Formula	Symmetry	Case	Method	Remark	Result
Au$_2$CaS$_2$	I4$_1$/amd	-	ML-r2SCAN	-	electron effective mass 0.38 m0
Br$_4$CaCl$_4$Mg$_3$	P2$_1$/m	-	ML-r²SCAN+rVV10	-	bulk elastic modulus 26.3 GPa
RuAl(110) on HfSiO$_4$(100) (zircon structure)	-	-	ML-r²SCAN+rVV10 with HSE06 band edges	-	Φ$_{Bn}$ 2.71 eV
P$_2$Zn	Pna2$_1$	(010) slab	ML-r2SCAN	-	VBM depth below vacuum 5.12 eV
amorphous Sr57Si22Mg21 oxide	-	-	ML-r2SCAN	a learned potential made the glass	formation energy per atom (ΔE$_f$) -3.08 eV/atom
BBrGd$_4$O$_7$	P2$_1$/c	-	ML-HSE06	-	estimated band gap 5.71 eV
a-Zn$_{0.57}$Ge$_{0.28}$Zr$_{0.15}$O$_{1.43}$	-	-	ML-r²SCAN+rVV10	a learned potential made the glass	Young modulus 92 GPa
Al(111) covered by TaSi$_2$(0001)	-	-	ML-r²SCAN+rVV10	this method failed a lab check	ideal work of separation 3.07 J/m²
F$_6$PdY	P$\bar{1}$	(10$\bar{1}$) slab, from the bulk band edges	ML-HSE06	-	VBM depth below vacuum 9.28 eV
AuIn$_2$(111)/ML ZrSe$_2$ junction	-	-	ML-r²SCAN+rVV10	-	rigid work of separation 0.57 J/m²
HLuO$_2$	P2$_1$/m	neutral $\mathrm{V_{Lu}}$, Lu-rich	ML-r2SCAN	-	ΔE$_f$ 12.82 eV
FeCo3Tc3N8	Pmmn	-	ML-PBEsol	-	bulk elastic modulus 293 GPa
Os(0001) on HfSiO$_4$(101) (zircon structure)	-	-	ML-r²SCAN+rVV10 with HSE06 band edges	-	Φ$_{Bn}$ 3.99 eV
C$_4$Ti$_5$V	C2/m	(001) slab	ML-r2SCAN	-	work function Φ 3.27 eV
Sr$_{0.5}$Pb$_{0.5}$SnO$_3$/PbSnO$_3$ heterojunction on Ba$_{0.5}$Sr$_{0.5}$Zr$_{0.25}$Sn$_{0.75}$O$_3$(001)	-	-	an ML model of a dielectric-dependent hybrid+SOC	this method failed a lab check	E$_v$(Sr$_{0.5}$Pb$_{0.5}$SnO$_3$) - E$_v$(PbSnO$_3$) -0.14 eV
Be$_4$PtSi	F$\bar{4}$3m	-	ML-r2SCAN	-	formation energy -0.24 eV/atom
As$_2$K$_3$O$_6$Y	P$\bar{3}$m1	$\mathrm{Si_{K}}$	ML-r²SCAN with HSE06 band edges	further charges may be stable	trap level E$_t$ − E$_v$ (+/0) 3.06 eV
GeMo7S16	Cm	(010) surface	ML-BEEF-vdW, on RPBE's structures	-	BEEF-vdW hydrogen adsorption energy E$_{ads}$ -0.67 eV
GaMn$_6$Rh$_5$	Cmmm	-	ML-r2SCAN	-	shear modulus 82 GPa
Cr$_2$Mg$_3$O$_7$	Cmc2$_1$	-	ML-r²SCAN+U	-	shear modulus 95 GPa
nickel containing dissolved germanium at 600 kelvin	-	-	ML-r2SCAN	-	free energy of grain boundary segregation -0.37 eV
PbTiO$_3$/SrSn$_{0.5}$Ti$_{0.5}$O$_3$ heterojunction on SrTiO$_3$(001)	-	-	an ML model of a dielectric-dependent hybrid+SOC	this method failed a lab check	E$_c$(SrSn$_{0.5}$Ti$_{0.5}$O$_3$) - E$_c$(PbTiO$_3$) 1.42 eV
Cs2Sc18V3Cd3O37	Pmmn	-	ML-r2SCAN	-	formation energy -3.32 eV/atom
C$_2$HfTa$_2$	R$\bar{3}$m	-	ML-r²SCAN, quasi-harmonic to first order	-	direction-averaged linear expansion coefficient α$_L$(300 K) computed with the r2SCAN functional 4.7 ×10⁻⁶ K⁻¹
In0.375Al0.625As0.625P0.375/AlP on GaAs(110)	-	-	ML-HSE06+SOC	this method failed a lab check	E$_v$(In$_{0.375}$Al$_{0.625}$As$_{0.625}$P$_{0.375}$) - E$_v$(AlP) 0.54 eV
TeZr$_2$	P2/m	-	ML-r²SCAN+D4	-	bulk elastic modulus 90 GPa
AlPtSi	Cmce	(210) slab	ML-r2SCAN	-	work function Φ 4.69 eV
In2Ti5Al13	P4/mmm	(001) surface	ML-r2SCAN	-	specific surface energy 0.85 J/m²
Zr$_2$N$_2$S(10$\bar{1}$0) covered by Zr(0001)	-	-	ML-r²SCAN+rVV10	this method failed a lab check	ideal work of separation 2.86 J/m²
AsMg$_2$P	Pnma	-	ML-HSE06	-	high-frequency dielectric constant 9.5
AlMo$_2$Tc$_3$W	P4/nmm	(111) slab	ML-r2SCAN	-	work function Φ 4.41 eV
Fe$_3$IrSc$_2$	P6$_3$/mmc	-	ML-r2SCAN	-	plasma energy ħω_p 2.59 eV